(011) α-copper pyrovanadate surface | ML-BEEF-vdW, on RPBE's structures | BEEF-vdW adsorption energy of COOH: -0.4 eV
(11-21) Hf6PdSn2 surface in P-62m, hexagonal | ML-RPBE | Ead of H using RPBE: -1.1 eV
(321) PbY3O6 surface in Pm-3n, cubic | an ML model of the study of adsorption in HSE06 (starting from r²SCAN+rVV10's structures) | ΔE_O* (HSE06): 2.2 eV
(100) FeSi-type RhSn surface | ML-RPBE | OH adsorption energy (RPBE): 0.4 eV
(011) zinc phosphate surface in P2_1/c, monoclinic | ML-r²SCAN | ΔE_ads(OOH) at the r²SCAN level: 4.5 eV
(110) Ba2GeS4 surface in P2_1/c, monoclinic | an ML model of the study of adsorption in HSE06+D4 (starting from r²SCAN's structures) | HSE06-D4 Ead of H: 1.0 eV
(20-1) Ca2Ta4Zn2CuO15 surface in P2_1, monoclinic | ML-RPBE | OOH adsorption energy (RPBE): 3.9 eV
(010) Ca3Cu2 surface in Cmmm, orthorhombic | an ML model of the study of adsorption in HSE06+D4 (starting from r²SCAN's structures) | HSE06-D4 Ead of F: -3.0 eV
Mn7Ru6 in R-3m, (0001) surface | an ML model of the study of adsorption in HSE06+D4 (starting from r²SCAN's structures) | adsorption energy E_ads of OH calculated using HSE06 with the D4 dispersion correction: -0.9 eV
(01-18) Hf4Ga3Se surface in R-3m, rhombohedral | ML-RPBE | Ead of H using RPBE: -0.7 eV
(100) Pb5Se4S4 surface in P-1, triclinic | ML-RPBE | CO adsorption energy (RPBE): 0.0 eV
(010) Mg14HfCu surface in Amm2, orthorhombic | ML-RPBE | OH adsorption energy (RPBE): -1.6 eV
(221) Ca3SnN surface in Pm-3m, cubic | ML-r²SCAN | ΔE_ads(CO) at the r²SCAN level: -1.8 eV
(001) SrRu2Ag2B surface in P4/mmm, tetragonal | ML-RPBE | OH adsorption energy (RPBE): -1.1 eV
(0001) Bi2Ra3Te6 surface in R-3m, rhombohedral | an ML model of the study of adsorption in HSE06 (starting from r²SCAN's structures) | ΔE_N* (HSE06): 2.3 eV
(100) Er2TaC2 surface in Pmma, orthorhombic | ML-r²SCAN | ΔE_ads(OH) at the r²SCAN level: -3.0 eV
Mg2Ga10PdRh3 in P-1, (001) surface | ML-RPBE | Ead of H using RPBE: 0.0 eV
V3CSb in Cmcm, (010) surface | ML-RPBE | Ead of H using RPBE: -0.6 eV
(010) TmGaW2O8 surface in P2/c, monoclinic | an ML model of the study of adsorption in HSE06+D4 (starting from r²SCAN's structures) | adsorption energy E_ads of CO calculated using HSE06 with the D4 dispersion correction: -0.5 eV
GdPdPb in P-62m, (10-10) surface | ML-RPBE | CO adsorption energy (RPBE): -1.0 eV
(011) La3YNi4Pt4 surface in Ibam, orthorhombic | ML-r²SCAN | S adsorption energy (r2SCAN): -2.9 eV
(0001) Pt3Bi4Se2 surface in P31m, trigonal | ML-RPBE | COOH adsorption energy (RPBE): 0.3 eV
(11-21) ULaZn surface in P-62m, hexagonal | ML-r²SCAN | S adsorption energy (r2SCAN): -3.5 eV
(0001) Ca2Ta15O32 surface in R-3, rhombohedral | an ML model of the study of adsorption in HSE06 (starting from r²SCAN's structures) | ΔE_H* (HSE06): -1.4 eV